Estimates for ideal, clean interfaces

- tetragonal TiAl3(101)/cubic Li(110) stack: ML-predicted r²SCAN+rVV10 interface separation energy 1.99 J/m^2
- cubic Ni(111)/orthorhombic Hf3AlN(010) stack: ML-predicted r²SCAN+rVV10 interface separation energy 4.79 J/m^2
- P4/nmm ThOSe(001) on I-42d ZnSiAs2(100): ML-predicted r²SCAN+rVV10 interface separation energy 0.4 J/m^2
- tetragonal Ta2Si(211)/W(110) (Im-3m) stack: ML-predicted r²SCAN+rVV10 interface separation energy 5.76 J/m^2
- monoclinic V2Se9(110)/orthorhombic InS(101) stack: ML-predicted r²SCAN+rVV10 interface separation energy 0.36 J/m^2
- cubic SmRh(100)/orthorhombic ScGe2(021) stack: ML-predicted r²SCAN+rVV10 interface separation energy 3.58 J/m^2
- monoclinic SrBiO3(10-1)/monoclinic BiSe2(100) stack: ML-predicted r²SCAN+rVV10 interface separation energy 0.98 J/m^2
- R-3c LaCuO3(10-14) on P42/nmc Nb4O5(100): ML-predicted r²SCAN+rVV10 interface separation energy 4.87 J/m^2